# Properties predicted by machine learning for materials that may not exist (not simulated directly)

Q: What does ML-RPBE give for the (120) surface of KC3ON4H (Fdd2)?
A: The adsorption energy of CO by RPBE is -0.17 eV.

Q: What does ML-r²SCAN give for melilite-type Eu$_{2}$P$_{3}$N$_{7}$(102)?
A: The adsorption energy of Cl by r2SCAN is -1.33 eV.

Task: estimate the ML-HSE06 with spin–orbit coupling result for the interface of Al$_{x}$Ga$_{1-x}$As (x = 0.0625) with Al$_{0.6875}$Ga$_{0.3125}$As$_{0.5625}$P$_{0.4375}$, strained to Zn$_{0.4375}$Cd$_{0.5625}$Se (110) (remark: this method failed a lab check).
Answer: electron barrier from the first layer into the second 0.45 eV

Q: What does ML-r²SCAN give for SnRhTe (P2$_{1}$, no. 4)?
A: The hole mass is 0.45 m_e.

Task: estimate the ML-PBEsol with spin–orbit coupling result for MgTi$_{4}$In$_{6}$Ag (P4/mmm, no. 123).
Answer: resistivity at 300 K 41.7 μΩ cm

Task: estimate the ML-HSE06 result for the (110) surface of GdSc3O6 (Ia-3) (from the bulk band edges).
Answer: ionization potential 6.29 eV

Task: estimate the ML-r2SCAN+rVV10 result for NaLa(SO$_{4}$)$_{2}$(11$\bar{2}$1) (P$\bar{3}$m1, no. 164).
Answer: ionization potential 7.29 eV

Q: What does ML-r²SCAN give for NiIr$_{2}$Sn$_{3}$ (R3, no. 146)?
A: The energy of formation is -0.20 eV per atom.

Task: estimate the ML-r2SCAN+rVV10 with HSE06 band edges result for Nb(110) in contact with scheelite-structured PbWO$_{4}$(101).
Answer: electron barrier 1.25 eV

Task: estimate the ML-HSE06 result for LuSbS3 (P21/m).
Answer: predicted band gap 1.53 eV

Task: estimate the ML-r2SCAN on a learned potential's paths result for N vacancy (V$_{N}$) diffusion in Ti$_{7}$ScN$_{8}$ (Pmm2, no. 25) (path: the easiest).
Answer: migration barrier 3.35 eV

Task: estimate the ML-r²SCAN result for CsCd4As3 (P4/mmm) (remark: without LO-TO splitting).
Answer: top optical phonon 187 cm⁻¹